Machine-learning estimates, not calculations

According to ML-predicted HSE, S on O's site next to interstitial Co in monoclinic HfO2 (space group P21/c) has a pairing energy (S_O^0 + Co_i^+2 -> (S_O–Co_i)^+2, isolated defects minus complex) of 0.35 eV.
According to estimated HSE, Ag on Si's site next to Al on Si's site in diamond cubic Si (space group Fd-3m) has a pairing energy (Ag_Si^+1 + Al_Si^-1 + h⁺ -> (Ag_Si–Al_Si)^+1, isolated defects minus complex) of 1.32 eV.
At the estimated HSE level, the Mg_Si–N_i complex in 4H-silicon carbide shows a pairing energy (neutral defects, isolated defects minus complex) of 2.4 eV.